Estimated by a model fitted to DFT

formula; space group; system; functional; remark; result
α-quartz SiO2; -; first-neighbour pair formed by the O_i defect and a single Be atom replacing Si; estimated HSE06; shallow levels aren't counted; charge transition level (-2/-4) below the conduction band minimum 1.8 eV
wurtzite AlN; -; W on the Al site beside substitutional S on the N sublattice; surrogate HSE06; shallow levels aren't counted; +4/+3 transition level relative to the CBM (downward) 4.57 eV
InGaZnO4; P2/m; F on O's site next to Zr on Zn's site, an ordered alloy; ML-estimated HSE06; shallow levels aren't counted; CBM-referenced depth of ε(+3/+1) 0.01 eV
rutile TiO2; -; first-neighbour pair formed by an extra Mn atom between lattice sites and the Ni interstitial; estimated HSE06; shallow levels aren't counted; CBM-referenced depth of ε(+3/+2) 1.14 eV
sinoite (Si2N2O); -; nearest-neighbor pair of a copper atom at an interstitial site and calcium in place of one silicon atom; ML-estimated HSE06; shallow levels aren't counted; E_C − ε(+2/+1) 6.38 eV
wurtzite ZnO; P63mc; nearest-neighbour pair of one Se atom in place of a host O atom and Cu substituting for Zn; ML-predicted HSE06; shallow levels aren't counted; +1/0 level below the conduction band minimum 1.97 eV
wurtzite GaN; P63mc; Cu_Ga substitutional defect as a nearest neighbour of the Li_Ga substitutional defect; estimated HSE06; shallow levels aren't counted; -2/-3 transition level relative to the CBM (downward) 1.4 eV
4H-SiC; P63mc; nearest-neighbour pair of one N atom in place of a host Si atom and one P atom in place of a host C atom; ML-HSE06; shallow levels aren't counted; charge transition level (+1/0) below the conduction band minimum 1.42 eV